Approximate values: calculated results with some random noise added.

For magnesium sulfide/Al<sub>x</sub>Ga<sub>1−x</sub>As (x = 0.0625) on Ge(110), the valence band offset E<sub>v</sub>(MgS) − E<sub>v</sub>(Al<sub>0.0625</sub>Ga<sub>0.9375</sub>As) at the approximate HSE06+SOC level of theory is about -2.8 eV.
Modelling In0.1875Al0.8125Sb/InAs on GaSb(001) with approximate HSE06+SOC, one finds that the valence band offset E<sub>v</sub>(In<sub>0.1875</sub>Al<sub>0.8125</sub>Sb) − E<sub>v</sub>(InAs) is 0.53 eV.
Turning to indium arsenide/In<sub>x</sub>Al<sub>1−x</sub>As (x = 0.8125) on InAs(001), the approximate HSE06+SOC valence band offset E<sub>v</sub>(InAs) − E<sub>v</sub>(In<sub>0.8125</sub>Al<sub>0.1875</sub>As) amounts to 0.02 eV.
The entry for Al<sub>x</sub>Ga<sub>1−x</sub>Sb (x = 0.4375)/In<sub>0.1875</sub>Al<sub>0.1875</sub>Ga<sub>0.625</sub>As<sub>0.125</sub>Sb<sub>0.875</sub> on InP<sub>0.625</sub>Sb<sub>0.375</sub>(001) records the approximate HSE06+SOC valence band offset E<sub>v</sub>(Al<sub>0.4375</sub>Ga<sub>0.5625</sub>Sb) − E<sub>v</sub>(In<sub>0.1875</sub>Al<sub>0.1875</sub>Ga<sub>0.625</sub>As<sub>0.125</sub>Sb<sub>0.875</sub>) as about -0.13 eV.
If you need the valence band offset E<sub>v</sub>(GaAs<sub>0.875</sub>P<sub>0.125</sub>) − E<sub>v</sub>(AlAs<sub>0.75</sub>P<sub>0.25</sub>) for GaAs<sub>1−x</sub>P<sub>x</sub> (x = 0.125)/AlAs<sub>1−x</sub>P<sub>x</sub> (x = 0.25) on GaAs(001), approximate HSE06+SOC gives 0.77 eV.
[approximate HSE06+SOC] The valence band offset E<sub>v</sub>(In<sub>0.1875</sub>Ga<sub>0.8125</sub>Sb) − E<sub>v</sub>(Al<sub>0.625</sub>Ga<sub>0.375</sub>Sb) for In<sub>x</sub>Ga<sub>1−x</sub>Sb (x = 0.1875)/Al<sub>x</sub>Ga<sub>1−x</sub>Sb (x = 0.625) on GaSb(110) is about 0.55 eV.
